Read every value below as a machine-learned estimate of what the stated method would give, not as a calculation or measurement. Some random noise has been added.

Entry for an interface holding 8.3e14 atoms/cm² of S between In (101) and Hf-ended orthorhombic perovskite-type SrHfO$_3$ (101) (remark: not checked against measurements): ML-estimated r2SCAN work of separation (relaxed separated slabs minus the joined interface, per unit area, with the impurity on its preferred side) = about 0.6 J m-2.
Based on ML-estimated HSE06, the Eb for neutral pair from neutral constituents (energy released on pairing) for interstitial F next to interstitial N in zinc-blende SiGe (F-43m, an ordered alloy) is estimated at 1.30 eV.
The short answer is that the ML-estimated HSE06 binding energy (energy released when two neutral defects form a neutral pair) for 1L MoS$_2$ containing an added Mo atom on top of the layer and an added vanadium atom on top of the layer as nearest neighbours is 2.5 eV.
In this work, the relaxed adhesion energy (work per area to split the interface, minimized over which surface keeps the impurity) for Sc (0001) deposited over B at a dose of 1.3e15 cm^-2 on spinel-type MgAl$_2$O$_4$ (001) (remark: this method failed a lab check: a work of adhesion's change between two substrates) at the ML-estimated r2SCAN+rVV10 level is about 1.0 J m-2.
The ML-estimated r2SCAN functional places the best-site segregation energy for N at an interstitial site sitting between the ScNiGa$_2$ film and the Si (100) surface (remark: an idealized interface) at -2.9 eV.
Here the binding energy (positive if they attract) (between neutral defects) for Pd on B's site next to interstitial B in BN (F-43m) is given by ML-estimated HSE06 as 1.9 eV.
Property: E_bind for neutral defects (isolated defects minus complex); system: a Na–Zn defect pair (Na_i–Zn_i) in fluorite CaF2; ML-estimated HSE06 value: -0.01 eV.
For the YC$_2$ (relaxed from COD 1532420)/Ge (111) interface with In substituting for Ge (remark: an idealized interface), the dopant segregation energy (best interface site relative to the semiconductor interior, negative if the interface is preferred) expected from ML-estimated r2SCAN is -0.9 eV.
We report the ML-estimated HSE06 Eb (positive = bound) for neutral defects for palladium on a lattice site next to cadmium on a lattice site in Si (silicon) as 1.16 eV.
The ML-estimated r2SCAN+rVV10 result for the separation energy per unit area (after relaxation, impurity kept on the side that minimizes the energy) of Sn (100) in contact with Ti-ended 312 MAX-type Ti$_3$SiC$_2$ (0001) across an interface containing B impurities at 1.1e15 cm⁻² (remark: this method has passed no lab check, and failed one on pairs that react) is 2.1 J m-2.
Result for the silver-vacancy pair (AgSi–VSi) in zircon (O4SiZr), ML-estimated HSE06 level, E_bind (positive if bound) for neutral defects: 1.21 eV.
Checked the ML-estimated HSE06 binding energy of the complex (neutral pair from neutral constituents, > 0 is attractive) for the Ag_Ge–Sr_Ge pair in zinc-blende Si0.5Ge0.5 (an ordered alloy) and got 1.23 eV.
Modelling a defect pair of a bismuth atom occupying an oxygen lattice site and a bismuth atom occupying an oxygen lattice site in tetragonal SrTiO3 with ML-estimated HSE06, one finds that the pairing energy for neutral pair from neutral constituents (positive = bound) is about 1.59 eV.
The table lists the ML-estimated HSE06 binding energy (positive if they attract) (between neutral defects) for an As-on-O substitution adjacent to a Be-on-Sn substitution (AsO–BeSn) in cassiterite (stannic oxide) as about 4.92 eV.
For TiN (001)/TaN-ended ε-Fe2N-type Ta$_2$N (11$\bar{2}$1) with Cl at an areal density of 2.0 nm^-2 between film and substrate (remark: not checked against measurements), the film-substrate work of separation (including relaxation, with the impurity remaining on the surface where it is more stable) expected from ML-estimated r2SCAN is 0.9 J m-2.
The interface segregation energy that ML-estimated r2SCAN assigns to F at an interstitial site at the interface that Si (100) forms with amorphous SnO$_2$ (remark: an idealized interface; a learned potential made the glass) is about -2.2 eV.
The ML-estimated HSE06 complex binding energy (neutral pair from neutral constituents, positive means attraction) for the complex formed by Ru at an interstitial site and Pt at an interstitial site (Ru_i–Pt_i) in zinc monoxide is 1.5 eV.
